Machine-learning estimates, not calculations

When Mo$_3$Ge(110) (Pm$\bar{3}$n)/ZrB$_2$(10$\bar{1}$1) (P6/mmm) is calculated with ML-r²SCAN+rVV10, the interfacial work of separation is 4.4 J m-2.
We ran ML-r²SCAN+rVV10 on ScPt(110) (Pm$\bar{3}$m)/ZnSnP$_2$(110) (I$\bar{4}$2d) (remark: this method failed a lab check: work of separation) and found that its interfacial work of separation is 2.1 J m-2.